Machine-learning estimates, not calculations

{"formula": "monoclinic HfO2", "case": "pair made of an interstitial Mn atom and the O vacancy (Mn_{i}–V_{O})", "xc": "estimated HSE06", "complex binding energy (energy cost of separating the pair) for V_{O}^0 + Mn_{i}^-1 → (V_{O}-Mn_{i})^-1 [eV]": 1.07}
{"formula": "diamond-cubic Ge", "case": "pair made of a substitutional F dopant and a substitutional As dopant (F_{Ge}–As_{Ge})", "xc": "ML-predicted HSE06", "complex binding energy (energy cost of separating the pair) for As_{Ge}^+1 + F_{Ge}^-1 + e⁻ → (As_{Ge}-F_{Ge})^-1 [eV]": 1.41}